compound; space group; theory; reflectance at 450 nm [%]
Hf₃As₂P; Immm; ML-r²SCAN; 40.2
PaCe₂O₆; Immm; ML-r²SCAN; 17.4
CaMg2Ir; Pnma; ML-r²SCAN; 53.2
Y3Au7Ga4; C2/m; ML-r²SCAN; 52.2
PdV₃Ag₂; Cmmm; ML-r²SCAN; 57.0
Pd₈Ge₂Se; C2/m; ML-r²SCAN; 49.1
Au₂PdMg₈; Immm; ML-r²SCAN; 68.0
NbHfP; Pnma; ML-r²SCAN; 50.0